Machine-learning estimates, not calculations

## 4H-SiC (space group P63mc), nearest-neighbor pair of a Li atom at an interstitial site and N replacing a Si atom
estimated HSE06 results
energy lowering upon pairing, N_Si(-1) + Li_i(+1) → N_Si–Li_i(0): 2.06 eV

## zinc-blende GaAs, Si on Ga's site next to interstitial N
surrogate HSE06 results
binding energy (positive if they attract) (between neutral defects): 1.61 eV

## HfZrO4 (space group Pc), Sr-on-Zr substitution and one W atom in place of a host Hf atom side by side, an ordered alloy
ML-predicted HSE06 results
remark: shallow levels aren't counted
location of ε(-2/-3) above the valence band edge: 5.01 eV

## ZrSiO4 (space group I41/amd), Sc on Si's site next to Y on Zr's site
ML-predicted HSE06 results
remark: shallow levels aren't counted
0/-1 charge-state transition energy above the VBM: 0.71 eV

## silicon, one Cr atom in an interstitial position adjacent to Pd occupying one Si site
ML-estimated HSE06 results
binding energy for all-neutral constituents: 1.64 eV

## SiGe, ordered as zinc blende (the real alloy is random), complex of H at a Si site and a Pt_Ge substitution
surrogate HSE06 results
remark: shallow levels aren't counted
ε(-1/-2) referenced to the valence band edge: 0.72 eV

## θ-Al2O3, Sb on Al moving with a neighbouring V_Al [-3]
surrogate HSE06 results
migration barrier: 2.89 eV

## alpha-quartz SiO2 (space group P3221), As_Si-Hf_Si complex
ML-predicted HSE06 results
remark: shallow levels aren't counted
+1/-1 charge-state transition energy above the VBM: 4.12 eV

## wurtzite ZnO (space group P63mc), Ba_Zn substitutional defect next to a single H interstitial
estimated HSE06 results
neutral complex dissociation energy: 0.28 eV

## HfO2 (space group Pca21), Co at an interstitial site and the O_i defect on neighbouring sites
estimated HSE06 results
binding energy for E_F pinned at mid-gap: 0.91 eV

## LaAlO3 (space group R-3c), Sn migration by the interstitial mechanism, rhombohedral, charge 0
surrogate r2SCAN results
migration barrier: 0.97 eV

## hexagonal La2O3, complex of substitutional Si on the La sublattice and interstitial Fe
ML-HSE06 results
remark: shallow levels aren't counted
+5/+4 level, VBM-referenced: 0.89 eV